A fitted model's guesses for possibly hypothetical materials (not first-principles results)

Within ML-DFT (r2SCAN), MnZrF5 (P21/c) is found to have a CBM effective mass of 8 m₀.
Within ML-r2SCAN+rVV10, Al1 F1 S1 (Pnnm, #58) is found to have a CBM effective mass of 0.5 m₀.